Task: estimate the ML-r²SCAN+rVV10 result for Pd and Te on each other's sites in Pd3Te4 [R-3m] (charge: 0).
Answer: close anti-site pair energy 2.00 eV

Q: What does ML-hybrid DFT (HSE06) give for triclinic Lu3MoO24V8 [P1]?
A: The estimated E_g is 2.10 eV.